K2CoNbS4 [Fddd] by ML-r2SCAN meta-GGA -> incompressibility 21 GPa
CeCO3·5H2O [P-1] by ML-r2SCAN+rVV10 -> incompressibility 31 GPa
ThZn3 [P63/mmc] by ML-r2SCAN meta-GGA -> incompressibility 88 GPa
Sr2FeGe3 [P6/mmm, #191] by ML-r2SCAN meta-GGA -> incompressibility 56 GPa
Ge24N31H [R3m, #160] by ML-r2SCAN meta-GGA -> incompressibility 221 GPa
Ti6GaTe2 [P-62m, #189] by ML-r2SCAN meta-GGA -> incompressibility 117 GPa
Ag2CuBiF6 [C2/m, #12] by ML-r2SCAN meta-GGA -> incompressibility 45 GPa
Nb6Co16Ge7 [Fm-3m] by ML-r2SCAN meta-GGA -> incompressibility 206 GPa
Rb2CuCl3 [Pnma, #62] by ML-r2SCAN+rVV10 -> incompressibility 23 GPa
Y5TiIr6 [Cmmm, #65] by ML-r2SCAN meta-GGA -> incompressibility 149 GPa
TiNi3Zn [Immm, #71] by ML-r2SCAN meta-GGA -> incompressibility 186 GPa
InV3O9 [P-6c2] by ML-r2SCAN meta-GGA -> incompressibility 31 GPa